# Output of a DFT surrogate for real and hypothetical materials (not simulated directly)

- Fe2SSc (P4/mmm, no. 123): ML-DFT (r2SCAN) ε′(633 nm) -0.7